Estimates, from a fitted model

pretty sure the ML-estimated elastic constant C12 of NiGe(BO3)2 [R-3] is 111 GPa
pretty sure the ML-estimated elastic constant C12 of hexagonal LaH₀.₉₂I₁.₈Cl₀.₂ [P6₃/mmc] is 36.6 GPa
pretty sure the ML-estimated elastic constant C12 of SiF2 is 2.98 GPa